Estimates, from a fitted model

Columns: ML-estimated band gap [eV]; ML-estimated Debye temperature [kelvin]; ML-estimated thermal conductivity [W/(m K)]
Li$_{5}$InS$_{4}$ = 3.60 373 3.75
Ca$_{2}$FeScO$_{5}$ = 2.19 519 5.8
Ga$_{1.2}$Sb$_{0.8}$Te$_{0.15}$ = 0.67 248 4.94
Ca$_{5}$Cr$_{3}$O$_{9}$F = 2.99 587 2.90
H$_{5}$PbB$_{2}$OBrN$_{6}$ = 3.15 238 1.26
Os$_{0.92}$Ru$_{0.08}$O$_{2}$ = 0.67 460 32.6
CsRh(SiO$_{3}$)$_{2}$ = 2.87 417 3.28
Ag$_{0.6}$Na$_{0.4}$F = 3.85 248 1.25